formula, symmetry, functional, cohesive energy of the solid [eV atom⁻¹]
AlGdFe2, P63/mmc, ML-r²SCAN+rVV10, 4.67
IrZnRu2Sc4, R-3m, ML-r2SCAN, 5.34
PdCuSi, P4/nmm, ML-r2SCAN, 4.53
GaLiSeS, Cc, ML-r2SCAN, 3.58